Ti6NiGe3Ir2 (C2/m); ML-r²SCAN; reflectance (λ = 650 nm) 54 %